Estimates from a network trained on simulations for possibly hypothetical materials (not first-principles results):

When monoclinic calcium pyroniobate is calculated with ML-r²SCAN, the high-frequency dielectric constant is 4.46.
When Ca₅Sb₂Br₄ [P2/m] is calculated with ML-r²SCAN, the clamped-ion permittivity ε∞ computed with the r2SCAN functional is 4.98.
When C6H14S2Te [P-1] is calculated with ML-r²SCAN and r²SCAN+rVV10, the high-frequency dielectric constant is 3.36.
We ran ML-r²SCAN on SrGeO2S [Cmcm] and found that its high-frequency dielectric constant is 3.52.